LaSe(100) on YB6(110) was studied in ML-r2SCAN+rVV10, where its ΔΦ (LaSe relative to YB6) equals -2.75 eV.